{"formula": "Li5Cr2V3O10", "sg": "P-1", "xc": "ML-r2SCAN+U", "shear elastic modulus [GPa]": 91}
{"formula": "a-Zn17.7Sn15W4.9O62.4", "xc": "ML-r2SCAN+rVV10", "remark": "a learned potential made the glass", "elastic modulus [GPa]": 101}
{"formula": "C2I2CdClN3", "sg": "P-1", "xc": "ML-r2SCAN+rVV10", "mh [mₑ]": 3.21}
{"formula": "Mg (0001)/MoSe2 monolayer contact", "xc": "ML-r2SCAN+rVV10", "Wad (unrelaxed) [J m⁻²]": 0.50}
{"formula": "Sr3PdSi2 (21-1) surface", "sg": "P2_1/c", "xc": "ML-DFT-r2SCAN", "work function Φ [eV]": 2.79}
{"formula": "Ti2Co", "sg": "P-62m", "xc": "ML-DFT-r2SCAN", "Drude plasma energy ħΩ_p [eV]": 2.42}
{"formula": "KAlTa8SiS8", "sg": "P4", "xc": "ML-r2SCAN+rVV10", "bulk modulus B [GPa]": 56}
{"formula": "YMo2C3", "sg": "P-42_1m", "xc": "ML-DFT-r2SCAN", "predicted band gap Eg [eV]": 0.00}
{"formula": "HgZn3Te4", "sg": "Amm2", "xc": "ML-r2SCANh", "remark": "without LO-TO splitting", "highest phonon wavenumber at q = 0 (without LO–TO splitting) [cm-1]": 187}
{"formula": "cubic C (110) with a NaCl-type PaAs (100) overlayer, fit 3", "xc": "ML-r2SCAN+rVV10 with HSE06 band edges", "remark": "this method failed a lab check", "n-type Schottky barrier [eV]": 4.33}
{"formula": "Sb2Ge3Se6", "sg": "R-3m", "case": "(0001) surface", "xc": "ML-r2SCAN+rVV10", "IP [eV]": 5.13}
{"formula": "CdSe/GaSb heterostructure on a (001) GaSb substrate", "xc": "ML-HSE06 with spin–orbit coupling", "remark": "this method failed a lab check", "conduction band step from CdSe to GaSb [eV]": 0.64}
{"formula": "amorphous Ge68Ta22La10 oxide", "xc": "ML-DFT-r2SCAN", "remark": "a learned potential made the glass", "low-frequency dielectric constant": 10.1}
{"formula": "Cd0.1875Mg0.8125S/MgS on InP(001)", "xc": "ML-HSE06 with spin–orbit coupling", "remark": "this method failed a lab check", "valence band step from MgS to Cd0.1875Mg0.8125S [eV]": 0.22}
{"formula": "Ba3Ru2P4 (110) surface", "sg": "P4_12_12", "xc": "ML-DFT-PBEsol", "work function Φ [eV]": 2.42}
{"formula": "a-Zr14.2Ta8.7Si7.1Y2.3O67.7", "xc": "ML-r2SCAN with HSE06's shift", "remark": "a learned potential made the glass; this method failed a lab check", "predicted Tauc bandgap Eg [eV]": 5.04}